Estimated by a model fitted to DFT

surrogate r2SCAN+rVV10 predicts that the Co<sub>2</sub>FeAl(110) (Fm-3m)/Ta<sub>2</sub>GaC(0001) (P6<sub>3</sub>/mmc) interface has an interface separation energy of 5.13 J m-2.
surrogate r2SCAN+rVV10 gives the Cu<sub>3</sub>Al(001) (Pmmn)/LaNbO<sub>4</sub>(110) (C2/c) interface (remark: this method failed a lab check: work of separation) an interface separation energy of 1 J m-2.
surrogate r2SCAN+rVV10 predicts that the Ti(0001) (P6<sub>3</sub>/mmc)/In(101) (I4/mmm) interface has an interface separation energy of 2.72 J m-2.
surrogate r2SCAN+rVV10 gives the Mo<sub>5</sub>Ge<sub>3</sub>(110) (I4/mcm)/GeO<sub>2</sub>(10-11) (P3<sub>1</sub>21) interface (remark: this method failed a lab check: work of separation) an interface separation energy of 2.43 J m-2.
surrogate r2SCAN+rVV10 gives the In(101)/B-terminated HfB<sub>2</sub>(0001) interface (remark: this method has passed no lab check, and failed one on pairs that react) a work of interfacial separation per unit area of 2.31 J m-2.
surrogate r2SCAN+rVV10 gives Pm-3m TiRe(111) on R-3m B6P(0001) (remark: this method failed a lab check: work of separation) an interface separation energy of 4.2 J m-2.
surrogate r2SCAN+rVV10 predicts that the ThIr<sub>5</sub>(10-10) (P6/mmm)/ZrTe(10-11) (P-6m2) interface has an interface separation energy of 3.86 J m-2.
surrogate r2SCAN+rVV10 predicts that the V<sub>2</sub>GaC(0001) (P6<sub>3</sub>/mmc)/LaSn<sub>3</sub>(111) (Pm-3m) interface has an interface separation energy of 3.19 J m-2.
surrogate r2SCAN+rVV10 predicts that the TiB(001) (Pnma)/LaSeF(0001) (P6<sub>3</sub>/mmc) interface (remark: this method failed a lab check: work of separation) has an interface separation energy of 1.26 J m-2.
surrogate r2SCAN+rVV10 gives the LaMg<sub>3</sub>(100) (Fm-3m)/Zr<sub>3</sub>Al<sub>3</sub>C<sub>5</sub>(0001) (P6<sub>3</sub>/mmc) interface an interface separation energy of 1.94 J m-2.
surrogate r2SCAN+rVV10 gives the Pd(110) (Fm-3m)/AuZn(110) (Pm-3m) interface an interface separation energy of 3.69 J m-2.
surrogate r2SCAN+rVV10 gives P-62m TaN(10-11) on P21/c Mg3P2O8(011) (remark: this method failed a lab check: work of separation) an interface separation energy of 1.25 J m-2.
surrogate r2SCAN+rVV10 gives the Ta(100) (Im-3m)/Lu<sub>2</sub>Si<sub>2</sub>O<sub>7</sub>(110) (C2/m) interface (remark: this method failed a lab check: work of separation) an interface separation energy of 1.84 J m-2.
surrogate r2SCAN+rVV10 predicts that the Ta<sub>2</sub>Se(001) (P4/nmm)/In(001) (I4/mmm) interface has an interface separation energy of 0.56 J m-2.
surrogate r2SCAN+rVV10 predicts that the ZrRh<sub>3</sub>(100) (Pm-3m)/AgScO<sub>2</sub>(01-12) (R-3m) interface (remark: this method failed a lab check: work of separation) has an interface separation energy of 2.29 J m-2.
surrogate r2SCAN+rVV10 predicts that the Ho(10-10) (P6<sub>3</sub>/mmc)/YIr<sub>2</sub>(110) (Fd-3m) interface has an interface separation energy of 4.16 J m-2.
surrogate r2SCAN+rVV10 gives the ZrSiS(001) (P4/nmm)/Sb<sub>2</sub>Te<sub>2</sub>Se(0001) (R-3m) interface (remark: this method failed a lab check: work of separation) an interface separation energy of 0.31 J m-2.
surrogate r2SCAN+rVV10 gives the TiAlN<sub>2</sub>(001) (P4/mmm) [rock salt (100)]/YSb(100) (Fm-3m) interface an interface separation energy of 1.14 J m-2.
surrogate r2SCAN+rVV10 gives the YB<sub>12</sub>(110) (Fm-3m)/Hf<sub>5</sub>Si<sub>3</sub>(10-10) (P6<sub>3</sub>/mcm) interface an interface separation energy of 4.88 J m-2.
surrogate r2SCAN+rVV10 predicts that the Sb<sub>2</sub>Te<sub>3</sub>(0001) (R-3m)/SnS<sub>2</sub>(0001) (P-3m1) interface has an interface separation energy of 0.24 J m-2.
surrogate r2SCAN+rVV10 gives the YPt<sub>2</sub>(111) (Fd-3m)/Nb<sub>6</sub>C<sub>5</sub>(021) (C2/m) interface an interface separation energy of 3.74 J m-2.
surrogate r2SCAN+rVV10 gives the Tm(10-10) (P6<sub>3</sub>/mmc)/BaAg<sub>5</sub>(10-10) (P6/mmm) interface an interface separation energy of 2.28 J m-2.
surrogate r2SCAN+rVV10 gives Pm-3m TmTl(100) on Im-3m W(110) an interface separation energy of 3.26 J m-2.
surrogate r2SCAN+rVV10 gives the GdTaO<sub>4</sub>(001) (P2/c)/ZnSnF<sub>6</sub>(01-12) (R-3) interface an interface separation energy of 1.22 J m-2.
surrogate r2SCAN+rVV10 predicts that the NbP(101) (I4<sub>1</sub>md)/K<sub>2</sub>Te(111) (Fm-3m) interface (remark: this method failed a lab check: work of separation) has an interface separation energy of 0.31 J m-2.
surrogate r2SCAN+rVV10 predicts that the Ir(001)/CaTiO<sub>3</sub>(100) interface (remark: this method failed a lab check: a work of adhesion's change between two substrates) has a work of interfacial separation per unit area of 1.7 J m-2.
surrogate r2SCAN+rVV10 predicts that the CoPt(101) (P4/mmm)/CuSe<sub>2</sub>(101) (Pnnm) interface has an interface separation energy of 1.92 J m-2.
surrogate r2SCAN+rVV10 gives the Ta<sub>2</sub>AlC(0001) (P6<sub>3</sub>/mmc)/ErMg(110) (Pm-3m) interface an interface separation energy of 3.49 J m-2.
surrogate r2SCAN+rVV10 gives the In(101)/MoB(110) interface (remark: this method has passed no lab check, and failed one on pairs that react) a work of interfacial separation per unit area of 2.04 J m-2.
surrogate r2SCAN+rVV10 gives P4/mmm CuAu(110) on Fm-3m Ag(100) an interface separation energy of 2.45 J m-2.
surrogate r2SCAN+rVV10 predicts that the Cu<sub>3</sub>Al(021) (Pmmn)/YbSi<sub>2</sub>(11-20) (P6/mmm) interface has an interface separation energy of 2 J m-2.
surrogate r2SCAN+rVV10 gives the NbC(100) (Fm-3m)/GeSe(001) (Pnma) interface (remark: this method failed a lab check: work of separation) an interface separation energy of 0.63 J m-2.